# Predictions of a model fitted to DFT for materials that may not exist (not first-principles results)

compound  space group  case  method  remark  result
SrNb3CdBr11  P-43m  -  ML-r2SCAN+D4  -  K_0 23.1 GPa
Sr₂InSbO₆  C2/m  -  ML-r2SCAN+U  -  shear modulus 64 GPa
K₂Cu₂TeS₆  C2/m  -  ML-r2SCAN  -  m_h* 1.87 m₀
La₃O₃(BO₃)  P3̄  (112̄1) facet, from the bulk band edges  ML-r2SCAN  -  ionization energy 5.33 eV
crystalline SrN on amorphous ZrO2  -  -  ML-r2SCAN  a learned potential made the glass; this method failed a lab check  effective metal work function 3.60 eV
P63mc GaN(11-20) on F-43m GaAs(100)  -  -  ML-r2SCAN+rVV10 with HSE06 band edges  -  VBO (film − the substrate) -1.28 eV
ScNiSi/SiGe(100) metal-semiconductor junction  -  -  ML-r2SCAN with HSE06 band edges  this method failed a lab check  φ_Bn 0.44 eV
Pm-3n Nb3Te(111) on C2/m Y2Si2O7(110)  -  -  ML-r2SCAN+rVV10 with HSE06 band edges  this method failed a lab check  φ_Bn 1.74 eV
Rb₃Ba₂ZnF₉  P2₁/c  -  ML-r2SCAN  -  m_h* 14.4 m₀
HgCdAsBr in bilayer form  -  -  ML-r2SCAN+rVV10  this method failed a lab check  interfacial work of separation 0.356 J m⁻²
RhTe/CdSe(0001̄) metal-semiconductor junction  -  -  ML-r2SCAN with HSE06 band edges  this method failed a lab check  φ_Bn 0.48 eV
V-phase Sc₂AlSi₂ (221)  -  -  ML-PBEsol  -  surface energy 1.53 J m⁻²
Al₈Ag₂Pd  P2₁3  -  ML-r2SCAN  -  ρ(300 K) 19.1 μΩ-cm
InAlO3  P63/mmc  C on In's site  ML-DD-RSH-CAM  further charges may be stable  E(0/-) - E_VBM 5.38 eV
HfSiS contact to 1L h-BN  -  -  ML-r2SCAN+rVV10  -  unrelaxed separation energy per unit area 0.28 J m⁻²
tetragonal Sr₂TiO₄(001) grown on rhombohedral Bi₄Se₃(0001)  -  -  ML-r2SCAN+rVV10  this method failed a lab check  separation work 0.36 J m⁻²